Surrogate-model predictions

diamond (C), ($\mathrm{I_{C}}$–$\mathrm{Be_{i}}$) defect complex by ML-hybrid DFT (HSE06) (remark: shallow levels aren't counted) => transition level ε(2+/+) measured down from the CBM 3.04 eV
rhombohedral LaAlO$_3$ [R$\bar{3}$c, no. 167], ($\mathrm{Mn_{La}}$–$\mathrm{Na_{Al}}$) defect complex by surrogate hybrid DFT (HSE06) (remark: shallow levels aren't counted) => transition level ε(3+/2+) measured down from the CBM 5.3 eV